Surrogate-model predictions

Calculations on P63/mmc Ti2AlC(0001) on P-3m1 MgI2(0001) with ML-estimated r²SCAN+rVV10 (remark: this method failed a lab check: work of separation) yield a work per unit area to separate the interface into two free surfaces of 0.52 J m-2.

Calculations on Pnma Ni2Ge(001) on I4/mmm NbPd3(001) with ML-estimated r²SCAN+rVV10 yield a work per unit area to separate the interface into two free surfaces of 4.33 J m-2.

With ML-estimated r²SCAN+rVV10, we obtain for PtTe (0001) on a Ba$_{2}$ZnN$_{2}$ (001) substrate (remark: this method failed a lab check: work of separation) a work per unit area to separate the interface into two free surfaces of 0.97 J m-2.

With ML-estimated r²SCAN+rVV10, we obtain for I41md TaAs(001) on I4/mcm Ir3Si(110) a work per unit area to separate the interface into two free surfaces of 6.21 J m-2.

With ML-estimated r²SCAN+rVV10, we obtain for P6/mmm FeSn(10-10) on Pnma Cr3C(001) a work per unit area to separate the interface into two free surfaces of 3.79 J m-2.

With ML-estimated r²SCAN+rVV10, we obtain for Pm-3m YZn(110) on C2/m MgMoO4(010) (remark: this method failed a lab check: work of separation) a work per unit area to separate the interface into two free surfaces of 0.69 J m-2.

With ML-estimated r²SCAN+rVV10, we obtain for I4/mmm Pt2Si(112) on P4/nmm LaOCl(001) (remark: this method failed a lab check: work of separation) a work per unit area to separate the interface into two free surfaces of 0.38 J m-2.

Calculations on gold (110) on a FeNi$_{3}$ (110) substrate with ML-estimated r²SCAN+rVV10 yield a work per unit area to separate the interface into two free surfaces of 3.22 J m-2.

With ML-estimated r²SCAN+rVV10, we obtain for Pm-3m HoTl(111) on Im-3m Mo(111) a work per unit area to separate the interface into two free surfaces of 3.3 J m-2.

With ML-estimated r²SCAN+rVV10, we obtain for Fm-3m LaS(100) on Fm-3m PbTe(100) (remark: this method failed a lab check: work of separation) a work per unit area to separate the interface into two free surfaces of 0.83 J m-2.

With ML-estimated r²SCAN+rVV10, we obtain for Pm-3m TlBr(110) on P-3m1 AgScSe2(0001) a work per unit area to separate the interface into two free surfaces of 0.76 J m-2.

With ML-estimated r²SCAN+rVV10, we obtain for LuRh$_{2}$ (111) on a Cu$_{3}$Au (100) substrate a work per unit area to separate the interface into two free surfaces of 3.75 J m-2.

Calculations on TbHg (111) on a scandium trialuminide (111) substrate with ML-estimated r²SCAN+rVV10 yield a work per unit area to separate the interface into two free surfaces of 2.13 J m-2.

Calculations on silicon ditelluride (01$\bar{1}$1) on a lithium selenide (111) substrate with ML-estimated r²SCAN+rVV10 (remark: this method failed a lab check: work of separation) yield a work per unit area to separate the interface into two free surfaces of 0.22 J m-2.

Calculations on NbRu (101) on a Ca$_{3}$PN (100) substrate with ML-estimated r²SCAN+rVV10 (remark: this method failed a lab check: work of separation) yield a work per unit area to separate the interface into two free surfaces of 2.23 J m-2.

With ML-estimated r²SCAN+rVV10, we obtain for R-3 Ba2BiSbO6(10-14) on Fm-3m NaBr(110) a work per unit area to separate the interface into two free surfaces of 0.61 J m-2.

Calculations on rhodium (111) on a zirconium dodecaboride (111) substrate with ML-estimated r²SCAN+rVV10 yield a work per unit area to separate the interface into two free surfaces of 5.73 J m-2.

With ML-estimated r²SCAN+rVV10, we obtain for Fm-3m SrF2(110) on F-43m NbFeSb(110) a work per unit area to separate the interface into two free surfaces of 0.93 J m-2.

Calculations on palladium diantimonide (110) on a titanium diantimonide (101) substrate with ML-estimated r²SCAN+rVV10 yield a work per unit area to separate the interface into two free surfaces of 1.7 J m-2.

With ML-estimated r²SCAN+rVV10, we obtain for Zr$_{5}$Si$_{3}$ (10$\bar{1}$0) on a sodium (100) substrate a work per unit area to separate the interface into two free surfaces of 1.22 J m-2.

Calculations on tungsten disilicide (101) on a nickel monoboride (010) substrate with ML-estimated r²SCAN+rVV10 yield a work per unit area to separate the interface into two free surfaces of 3.08 J m-2.

With ML-estimated r²SCAN+rVV10, we obtain for Pnma SrNbO3(010) on P63/mmc Hf(0001) a work per unit area to separate the interface into two free surfaces of 2.8 J m-2.

Calculations on PdHg (101) on a magnesium (0001) substrate with ML-estimated r²SCAN+rVV10 yield a work per unit area to separate the interface into two free surfaces of 2.01 J m-2.

With ML-estimated r²SCAN+rVV10, we obtain for ThNi$_{2}$ (0001) on a dititanium nitride (110) substrate a work per unit area to separate the interface into two free surfaces of 4.91 J m-2.